Estimated by a model fitted to DFT

formula  space group  system  functional  remark  result
monoclinic HfO₂  P2₁/c  vanadium hopping between interstitial positions, charge state +3  ML-r²SCAN  -  migration barrier 2.57 eV
Ga1 N1  -  (Na_Ga + Nᵢ) complex  surrogate HSE06  shallow levels aren't counted  Ec − ε(+/2+) 2.8 eV
alpha-quartz GeO₂  P3₁21  (Al_Ge + Cd_Ge) complex  estimated HSE06  -  complex binding energy for Al_Ge⁰ + Cd_Ge⁺ ⇌ (Al_Ge-Cd_Ge)⁺ (energy released on pairing) 1.22 eV
Y2O3  Ia-3  W migration by the interstitial mechanism, bixbyite, charge +1  ML-HSE06  -  migration barrier 1.98 eV